Estimates for ideal, clean interfaces

compound; theory; work of separation W_sep [J m-2]
I4/mmm CaO2(001) on F-43m ScPdSb(100); surrogate r2SCAN+rVV10; 0.72